Output of a DFT surrogate for known or invented materials (not simulated directly):

When CaRh3Si2 (space group P6/mmm) is calculated with ML-r²SCAN, the unscreened plasma frequency is 5.31 eV.